β-AlGaO3/β-AlIn0.5Ga0.5O3 on β-Al0.5Ga1.5O3(001) | an ML model of a dielectric-dependent hybrid + SOC (remark: this method failed a lab check) | conduction band discontinuity ΔE_c (positive if higher in the second layer) -0.85 eV
monolayer phosphorene on CoSi2(110) | ML-r2SCAN+rVV10 with HSE06 band edges (remark: this method failed a lab check) | n-type SBH 0.58 eV
(La,Rb)O_x-inserted amorphous SiO2/HfO2 (inserted cations: 50% La, 50% Rb) | ML-r²SCAN (remark: a learned potential made the glass; this method failed a lab check; the HfO2 is largely crystalline) | V_th shift -1.364 V
Pb(111)/YAlO3(100) | ML-r2SCAN+rVV10 with HSE06 band edges | n-type SBH 3.14 eV
cubic PtOsTa6 (space group Pm-3, cubic) | ML-r²SCAN | E_f -0.42 eV per atom
tetragonal Sn16Mg7Be8SrP32 (space group P-4, tetragonal), (101) surface | ML-r²SCAN | surface energy 0.85 J/m2
tetragonal FeB3Mo8W (space group I4mm, tetragonal), neutral vacant Fe site, μ_Fe at the Fe-rich limit | ML-r²SCAN | E_form 2.01 eV
Sc5Si3/InGaP2(110) contact | ML-r2SCAN with HSE06 band edges (remark: this method failed a lab check) | n-type SBH 0.70 eV